Surrogate-model predictions

Calculations on a rutile-type RuO<sub>2</sub>(100)/monoclinic Pt<sub>3</sub>Si(10-1) junction with estimated r²SCAN+rVV10 yield a work of separation per unit area of 2.14 J/m^2.
With estimated r²SCAN+rVV10, we obtain for Pm-3m YMg(110) on P4/mmm NbIr(100) a work of separation per unit area of 3.98 J/m^2.
With estimated r²SCAN+rVV10, we obtain for Pnma Pd3B(001) on P42/mnm TaO2(100) a work of separation per unit area of 1.11 J/m^2.
With estimated r²SCAN+rVV10, we obtain for a CsCl-type YAg(100)/orthorhombic K<sub>2</sub>Se<sub>3</sub>(100) junction (remark: this method failed a lab check: work of separation) a work of separation per unit area of 3.33 J/m^2.
With estimated r²SCAN+rVV10, we obtain for a tetragonal TiSb<sub>2</sub>(112)/high-temperature BaGeO<sub>3</sub>(001) junction (remark: this method failed a lab check: work of separation) a work of separation per unit area of 1.34 J/m^2.
Calculations on a cubic Laves phase NdMg<sub>2</sub>(100)/hexagonal PtSn(10-11) junction with estimated r²SCAN+rVV10 yield a work of separation per unit area of 3.09 J/m^2.
With estimated r²SCAN+rVV10, we obtain for a body-centered cubic Li(110)/tetragonal La<sub>2</sub>O<sub>2</sub>Te(101) junction (remark: this method failed a lab check: work of separation) a work of separation per unit area of 0.79 J/m^2.
Calculations on a γ-Ni(100)/α-Ti<sub>2</sub>Se(100) junction with estimated r²SCAN+rVV10 yield a work of separation per unit area of 4.29 J/m^2.
With estimated r²SCAN+rVV10, we obtain for P63/mmc Mo2GaC(0001) on P4/mbm YB4(100) a work of separation per unit area of 3.28 J/m^2.
With estimated r²SCAN+rVV10, we obtain for a C49 ZrSi<sub>2</sub>(010)/monoclinic Ni<sub>3</sub>Sn<sub>4</sub>(100) junction a work of separation per unit area of 3.1 J/m^2.
With estimated r²SCAN+rVV10, we obtain for a monoclinic Ni<sub>5</sub>Ge<sub>3</sub>(100)/B1 HoAs(100) junction a work of separation per unit area of 2 J/m^2.
With estimated r²SCAN+rVV10, we obtain for Ima2 Sr2In2O5(100) on Pm-3m KMgH3(110) a work of separation per unit area of 2.12 J/m^2.
Calculations on a rhombohedral Pd<sub>20</sub>Te<sub>7</sub>(01-12)/rhombohedral NaYS<sub>2</sub>(10-14) junction with estimated r²SCAN+rVV10 (remark: this method failed a lab check: work of separation) yield a work of separation per unit area of 1.04 J/m^2.
Calculations on I4/mcm Mo5Si3(101) on P63/m Ti3Se4(10-10) with estimated r²SCAN+rVV10 yield a work of separation per unit area of 2.43 J/m^2.
With estimated r²SCAN+rVV10, we obtain for a hexagonal Co(0001)/monoclinic TiO(201) junction a work of separation per unit area of 3.34 J/m^2.
With estimated r²SCAN+rVV10, we obtain for a tetragonal Hf<sub>5</sub>Te<sub>4</sub>(110)/cubic Cu<sub>3</sub>VS<sub>4</sub>(100) junction (remark: this method failed a lab check: work of separation) a work of separation per unit area of 1.09 J/m^2.
With estimated r²SCAN+rVV10, we obtain for a rhombohedral Y<sub>6</sub>WO<sub>12</sub>(11-20)/cubic KBr(100) junction a work of separation per unit area of 0.69 J/m^2.
Calculations on Y(0001) on top of B-ended ScB<sub>2</sub>(0001) (aluminium diboride type) with estimated r²SCAN+rVV10 (remark: this method has passed no lab check, and failed one on pairs that react) yield an interface separation energy of 5.26 J/m^2.
Calculations on an orthorhombic Cu<sub>3</sub>Sn(001)/body-centered cubic Li(100) junction with estimated r²SCAN+rVV10 yield a work of separation per unit area of 1.81 J/m^2.
Calculations on a trigonal Ti<sub>3</sub>O(10-10)/trigonal IrGe<sub>4</sub>(0001) junction with estimated r²SCAN+rVV10 yield a work of separation per unit area of 3.45 J/m^2.
With estimated r²SCAN+rVV10, we obtain for a B2 YbIn(100)/rhombohedral Ni<sub>3</sub>S<sub>2</sub>(10-11) junction a work of separation per unit area of 2.24 J/m^2.
Calculations on a H-phase Ti<sub>2</sub>AlN(0001)/L12 VRh<sub>3</sub>(111) junction with estimated r²SCAN+rVV10 yield a work of separation per unit area of 5.45 J/m^2.
With estimated r²SCAN+rVV10, we obtain for a full-Heusler Co<sub>2</sub>FeAl(111)/trigonal Nd<sub>2</sub>O<sub>2</sub>S(0001) junction (remark: this method failed a lab check: work of separation) a work of separation per unit area of 2.27 J/m^2.
Calculations on Pbca HfO2(001) on Fm-3m YN(100) with estimated r²SCAN+rVV10 yield a work of separation per unit area of 1.86 J/m^2.